Surrogate-model predictions

With ML-r2SCAN+rVV10, we obtain for the Y2Si2O7(110)–CuAu(101) interface (remark: this method failed a lab check: a work of adhesion's change between two substrates) an ideal work of separation (W_sep) of 0.9 J m⁻².
With ML-r2SCAN+rVV10, we obtain for P63/mmc Mg(0001) on P-3m1 ZrTe2(0001) a separation work of 0.6 J m⁻².
With ML-r2SCAN+rVV10, we obtain for a film of ScGe(010) [Cmcm] on CuS(0001) [P63/mmc] a separation work of 2.2 J m⁻².
Calculations on a film of V3Si(100) [Pm-3n] on K2PtS2(001) [Immm] with ML-r2SCAN+rVV10 (remark: this method failed a lab check: work of separation) yield a separation work of 0.7 J m⁻².
Calculations on a film of ScTe(10-10) [P63/mmc] on PdGe(101) [Pnma] with ML-r2SCAN+rVV10 yield a separation work of 1 J m⁻².
With ML-r2SCAN+rVV10, we obtain for a film of Cu(111) [Fm-3m] on Nb2Se3(10-1) [P21/m] a separation work of 1.3 J m⁻².
Calculations on Fd-3m LaPt2(110) on Cmc21 Bi2GeO5(100) with ML-r2SCAN+rVV10 (remark: this method failed a lab check: work of separation) yield a separation work of 2.3 J m⁻².
Calculations on a film of Co(10-11) [P63/mmc] on PtSi(011) [Pnma] with ML-r2SCAN+rVV10 yield a separation work of 3.3 J m⁻².
Calculations on a film of NdHg(111) [Pm-3m] on Ti2N(210) [P42/mnm] with ML-r2SCAN+rVV10 yield a separation work of 2.5 J m⁻².
With ML-r2SCAN+rVV10, we obtain for a film of K2S3(110) [Cmc21] on BaPdS2(110) [Cmcm] a separation work of 0.5 J m⁻².
With ML-r2SCAN+rVV10, we obtain for the Si-ended Ti3SiC2(0001)–Mg(0001) interface (remark: this method has passed no lab check, and failed one on pairs that react) an ideal work of separation (W_sep) of 1.9 J m⁻².
With ML-r2SCAN+rVV10, we obtain for a film of Pd2B(010) [Pnnm] on YOF(0001) [R-3m] (remark: this method failed a lab check: work of separation) a separation work of 0.5 J m⁻².